Machine-learning estimates, not calculations

Q: What does ML-r2SCAN+rVV10 give for the CoSn2(100)/Zr2Ni(110) interface?
A: The W_sep is 3.02 J m-2.